A fitted model's guesses for real and hypothetical materials

Formula	Symmetry	System	Method	Remark	Result
amorphous Hf37Ti36Al14Si13 oxide	-	-	ML-r2SCAN with HSE06's shift	a learned potential made the glass; this method failed a lab check	predicted Tauc gap 4.3 eV
(061) orthorhombic V2Cr2SiB6 surface	Cmmm	-	ML-DFT (r2SCAN)	-	E_surf 2.3 J m-2
Ba0.5Sr0.5HfO3–KTaO3 heterointerface, (001) orientation, at the in-plane lattice constant of KNbO3	-	-	an ML model of a dielectric-dependent hybrid with spin–orbit coupling	this method failed a lab check	E_c(KTaO3) - E_c(Ba0.5Sr0.5HfO3) -2.0 eV
a-La0.63Ca0.37O1.315	-	-	ML-r2SCAN+rVV10	a learned potential made the glass	E-modulus 70 GPa
monoclinic MgCd7Pb8I16O8	P21/c	-	ML-DFT (r2SCAN)	-	effective mass (holes) 2.2 m0
triclinic Sm8SiGe3O20	P-1	point defect Vac_Ge	ML-r2SCAN with HSE06 band edges	further charges may be stable; 4f levels left out	(−1/0) charge transition level above the VBM 2.1 eV
cubic AlRhZrO5	Pn-3m	point defect Zr_i	ML-hybrid DFT (HSE06)	further charges may be stable	(0/+1) charge transition level above the VBM 2.6 eV
monoclinic MgAl4P4Se	Cm	-	ML-r2SCANh	without LO-TO splitting	ω_max(Γ) 463 cm-1
monolayer MoTe2 on Au(100)	-	-	ML-r2SCAN+rVV10	-	rigid work of separation 0.9 J m-2
tetragonal SrLaAlZn4Pd7	P-4m2	-	ML-DFT (r2SCAN)	-	shear modulus of elasticity 30 GPa
amorphous C56Si44 oxynitride with 47% N	-	-	ML-r2SCAN with HSE06's shift	a learned potential made the glass; this method failed a lab check	predicted Tauc gap 4.1 eV
(001) triclinic LaTi7Hf8C16 surface	P-1	-	ML-DFT (PBEsol)	-	WF 3.4 eV
monoclinic CsVS2	C2/c	-	ML-hybrid DFT (HSE06)	-	high-frequency relative permittivity 4.5
monoclinic Be4B6O13	Cm	-	ML-HSE06+D3	-	high-frequency relative permittivity 2.8
Ra14Ge3As12	R3	-	ML-r2SCAN+rVV10	-	effective mass (holes) 4 m0
orthorhombic TaNbPd4O13	P212121	-	ML-r2SCANh	without LO-TO splitting	ω_max(Γ) 840 cm-1
CdSe (10-10) contacted by MoPt2Si3	-	-	ML-DFT (r2SCAN)	-	interface energy per unit area 1.0 J m-2
tetragonal Cu2ZnSnS4	I-42m	-	ML-DFT (r2SCAN)	-	average linear thermal expansion coefficient at 300 K 10 10⁻⁶/K
tetragonal TiSc	P4/mmm	-	ML-DFT (r2SCAN)	-	predicted E_gap 0.0 eV
orthorhombic Y2In(AsO4)3	Imma	point defect Vac_O⁰, O-rich	ML-DFT (r2SCAN)	-	defect formation enthalpy ΔH_f 2.4 eV
TlOs on a-ZrO2	-	-	ML-DFT (r2SCAN)	a learned potential made the glass	unrelaxed work of adhesion 0.4 J m-2
orthorhombic Pa2Ti2MoW4O21	Pnna	-	ML-r2SCAN+U	-	bulk modulus B_0 165 GPa
rhombohedral NiZr(BO3)2	R-3	-	ML-r2SCAN+U	-	shear modulus of elasticity 84 GPa
film of tetragonal SmSF (001) on orthorhombic La3TaO7 (100)	-	-	ML-r2SCAN+rVV10 with HSE06 band edges	4f levels left out	E_v(SmSF) - E_v(La3TaO7) -1.6 eV
a-B0.65Si0.17Nb0.15Mg0.03O1.72	-	-	ML-r2SCAN with HSE06's shift	a learned potential made the glass; this method failed a lab check	predicted Tauc gap 4.8 eV
GdFeO3	Pnma	-	ML-r2SCAN+U, with HSE06's ε∞	-	static dielectric constant ε_0 26
tetragonal LiLa(CN2)2	I422	-	ML-DFT (r2SCAN)	-	predicted E_gap 3.5 eV
orthorhombic Sc8TiAg3Pd7	Pmmn	-	ML-DFT (r2SCAN)	-	Drude plasma energy ħΩ_p 3.3 eV
(11-23) rhombohedral SSc6O12 surface	R-3	-	ML-DFT (r2SCAN)	-	ionization energy 6.8 eV
InP–AlAs0.25Sb0.75 heterointerface, (110) orientation, at the in-plane lattice constant of AlSb	-	-	ML-HSE06 with spin–orbit coupling	this method failed a lab check	E_v(InP) - E_v(AlAs0.25Sb0.75) -0.4 eV
BaAuSn3	I4mm	-	ML-PBEsol with spin–orbit coupling	-	intrinsic resistivity at 300 K 21 uOhm cm
Ta0.6Nb0.28P0.12 metallic glass	-	-	ML-DFT (r2SCAN)	a learned potential made the glass	mass density ρ_m 13.1 g/cc